Machine-learning estimates, not calculations

Crystal	Theory	Remark	Work of separation [J/m²]
BaTe3 (100) [P-421m] grown on BP (110) [F-43m]	estimated r2SCAN+rVV10	-	0.82
R-3m Sr3V2O8(01-12) on F-43m YNiSb(110)	estimated r2SCAN+rVV10	-	1.03
Fdd2 Y3Ge5(011) on Pnma Nb2C(011)	estimated r2SCAN+rVV10	-	2.9
Co2FeAl (100) [Fm-3m] grown on TiIr3 (100) [Pm-3m]	estimated r2SCAN+rVV10	-	6.19
Ta2C (0001) [P-3m1] grown on Cu3Au (100) [Pm-3m]	estimated r2SCAN+rVV10	-	4.74
IrSi (011) [Pnma] grown on LaGa2 (10-12) [P6/mmm]	estimated r2SCAN+rVV10	-	2.56
TaB2 (10-11) [P6/mmm] grown on FeAl6 (100) [Cmcm]	estimated r2SCAN+rVV10	-	2.44
Co2Si (100) [Pnma] grown on Ti2AlN (0001) [P63/mmc]	estimated r2SCAN+rVV10	-	5.41
TaON (100) [P21/c] grown on NaCl (110) [Fm-3m]	estimated r2SCAN+rVV10	-	0.62
Y2C3 (100) [I-43d] grown on Yb (100) [Fm-3m]	estimated r2SCAN+rVV10	-	1.88
ZrTe3 (001) [P21/m] grown on YZn (110) [Pm-3m]	estimated r2SCAN+rVV10	-	1.53
TbMg (110) [Pm-3m] grown on PbS (110) [Fm-3m]	estimated r2SCAN+rVV10	this method failed a lab check: work of separation	1.88
P-3m1 Co2AlSi2(11-20) on Fm-3m BaTe(100)	estimated r2SCAN+rVV10	this method failed a lab check: work of separation	0.89
NiSb2 (101) [Pnnm] grown on Er2O2Se (0001) [P-3m1]	estimated r2SCAN+rVV10	this method failed a lab check: work of separation	0.59
ZrPtGe (101) [Pnma] grown on BaAgSb (10-12) [P63/mmc]	estimated r2SCAN+rVV10	this method failed a lab check: work of separation	1.53
Co (0001) [P63/mmc] grown on Rb2Te (110) [Fm-3m]	estimated r2SCAN+rVV10	this method failed a lab check: work of separation	0.8
YbPd (111) [Pm-3m] grown on RuAl (110) [Pm-3m]	estimated r2SCAN+rVV10	-	2.96
TiNiSn (110) [F-43m] grown on KMgH3 (110) [Pm-3m]	estimated r2SCAN+rVV10	-	1.76
SrMg (110) [Pm-3m] grown on TiSi (110) [Pnma]	estimated r2SCAN+rVV10	-	1.75
IrO2 (110) [P42/mnm] grown on TaMoN (001) [P4/nmm]	estimated r2SCAN+rVV10	-	3.49
Ta3Al2C (110) [P4132] grown on SrCl2 (110) [Fm-3m]	estimated r2SCAN+rVV10	this method failed a lab check: work of separation	0.9
Cs (111) [Im-3m] grown on Ni3Ge (111) [Pm-3m]	estimated r2SCAN+rVV10	-	0.99
Cu3VS4 (110) [P-43m] grown on Na2PtO2 (001) [Immm]	estimated r2SCAN+rVV10	-	0.95
AcCl3 (10-10) [P63/m] grown on ZnF2 (100) [P42/mnm]	estimated r2SCAN+rVV10	-	0.77